Surrogate-model predictions

## film of CuAl$_2$(101) on Tb(10$\bar{1}$0)
ML-estimated r2SCAN+rVV10 results
interfacial work of separation: 2.83 J/m2

## P21/m ZrS3(001) on Pnma Ca2SiO4(010)
ML-estimated r2SCAN+rVV10 results
interfacial work of separation: 0.36 J/m2

## film of RbO(001) on KMgH$_3$(100)
ML-estimated r2SCAN+rVV10 results
interfacial work of separation: 0.18 J/m2

## film of BaMoO$_3$(100) on La$_3$TaO$_7$(001)
ML-estimated r2SCAN+rVV10 results
remark: this method failed a lab check: work of separation
interfacial work of separation: 1.76 J/m2

## Fe(110) on an Y$_2$Si$_2$O$_7$(111) substrate
ML-estimated r2SCAN+rVV10 results
remark: this method failed a lab check: a work of adhesion's change between two substrates
interfacial work of separation: 1.1 J/m2

## film of IrSi(011) on BaO(100)
ML-estimated r2SCAN+rVV10 results
remark: this method failed a lab check: work of separation
interfacial work of separation: 1.37 J/m2

## film of Cu(110) on ScGe(010)
ML-estimated r2SCAN+rVV10 results
interfacial work of separation: 2.32 J/m2

## W(110) on a B-terminated VB$_2$(0001) substrate
ML-estimated r2SCAN+rVV10 results
remark: this method has passed no lab check, and failed one on pairs that react
interfacial work of separation: 5.56 J/m2

## Pm-3m TlCl(110) on Cmm2 V2MoO8(010)
ML-estimated r2SCAN+rVV10 results
interfacial work of separation: 0.61 J/m2

## R-3c AlF3(11-20) on C2/m HgCdO2(11-1)
ML-estimated r2SCAN+rVV10 results
interfacial work of separation: 0.66 J/m2

## P6/mmm NbB2(10-11) on C2/m BiSe2(10-1)
ML-estimated r2SCAN+rVV10 results
remark: this method failed a lab check: work of separation
interfacial work of separation: 1.46 J/m2

## film of ThIr$_5$(0001) on ErMg(110)
ML-estimated r2SCAN+rVV10 results
interfacial work of separation: 4.8 J/m2

## Zr(0001) on a MoB(110) substrate
ML-estimated r2SCAN+rVV10 results
remark: this method has passed no lab check, and failed one on pairs that react
interfacial work of separation: 4.38 J/m2

## film of Cu$_3$Au(111) on Hf(0001)
ML-estimated r2SCAN+rVV10 results
interfacial work of separation: 3.96 J/m2

## Os(0001) on Mg-ended KMgF3(001) (cubic perovskite structure)
ML-estimated r2SCAN+rVV10 results
remark: this method failed a lab check: a work of adhesion's change between two substrates
interfacial work of separation: 0.59 J/m2

## film of Fe(100) on AlAs(100)
ML-estimated r2SCAN+rVV10 results
remark: this method failed a lab check: work of separation
interfacial work of separation: 3.02 J/m2